A fitted model's guesses for known or invented materials (not calculations).

ML-r2SCAN predicts that Ti$_{35}$Rh (space group P$\bar{6}$m2, No. 187) has a ΔE$_{f}$ of -0.01 eV atom⁻¹. ML-HSE06 predicts that N on Se's site in Sc2SeS2 (space group Immm) (remark: further charges may be stable) has an E(+/0) - E$_{VBM}$ of 0.09 eV. ML-r2SCAN gives Y$_{2}$Ni$_{4}$Ga$_{3}$Si (space group P$\bar{4}$m2, No. 115) a ΔE$_{f}$ of -0.65 eV atom⁻¹. ML-r2SCAN predicts that VNiSb$_{2}$ (space group Pnma, No. 62) has a K$_{0}$ of 96 GPa. ML-r2SCAN predicts that largely disordered Tl on amorphous Al2O3 (remark: a learned potential made the glass; this method failed a lab check) has an effective metal work function of 3.75 eV. ML-r2SCAN predicts that a Sr$_{4}$PtO$_{6}$(11$\bar{2}$0) slab (space group R$\bar{3}$c, No. 167) has a valence band maximum below the vacuum level of 3.17 eV. ML-r2SCAN gives a CsLiV$_{2}$O$_{6}$(10$\bar{1}$) slab (space group C2/c, No. 15) a surface formation energy of 0.28 J/m2. ML-r²SCAN+rVV10 with HSE06 band edges predicts that Pnma SrSnO3(010) on F-43m CuI(100), fit 2 has a valence band discontinuity ΔE$_{v}$ (positive if higher in SrSnO$_{3}$) of -1.99 eV.